Crystal, Space group, System, Functional, Remark, Result
MgBr₂(0001)/HgCdO₂(100) heterojunction, -, -, ML-r2SCAN+rVV10 with HSE06 band edges, -, valence band offset of the film with respect to the substrate -1.64 eV
Te2SO7, Pmn21, (010) surface, ML-r2SCAN+rVV10, -, valence band maximum below the vacuum level 8.50 eV
(101)-oriented TiPa₂Ni₂ surface, P4/mbm, -, ML-r²SCAN, -, γ_surf 1.75 J/m²
ZnSi4O9, Ccc2, -, ML-PBE0, -, predicted E_g 7.30 eV
β-Al₀.₇₅In₀.₅Ga₀.₇₅O₃/β-Ga₁.₅Al₀.₅O₃ grown on β-Al₀.₇₅Ga₁.₂₅O₃(2̄01), -, -, an ML model of a dielectric-dependent hybrid with spin–orbit coupling, this method failed a lab check, conduction band offset of the second layer with respect to the first layer 0.25 eV
Th₂Mg₃Co₂, Cmmm, -, ML-r²SCAN, -, ω_p 3.28 eV
amorphous Sb47S31Te22, -, -, ML-r2SCAN+rVV10, a learned potential made the glass, gravimetric density 5.09 g/cm3
Cd0.25Mg0.75S0.9375Se0.0625/Si0.09375Ge0.90625 on ZnS0.8125Te0.1875(001), -, -, ML-HSE06 with spin–orbit coupling, this method failed a lab check, conduction band offset of the second layer with respect to the first layer -0.10 eV
"crystalline TcC/amorphous HfO₂ interface, with 7 O/nm² at the interface", -, -, ML-r²SCAN, a learned potential made the glass; this method failed a lab check, metal gate effective work function 4.67 eV
YInO₃/PbTi₀.₇₅Zr₀.₂₅O₃ grown on KNbO₃(001), -, -, an ML model of a dielectric-dependent hybrid with spin–orbit coupling, this method failed a lab check, conduction band offset of the second layer with respect to the first layer -1.54 eV
LiY₂AlO, P4/mmm, "O diffusion via vacancies, path: the easiest", ML-r2SCAN on a learned potential's paths, -, migration energy barrier 3.15 eV
WO₃(001) with a Ni₃P(100) overlayer, -, -, ML-r2SCAN+rVV10 with HSE06 band edges, this method failed a lab check, Schottky barrier Φ_n -0.60 eV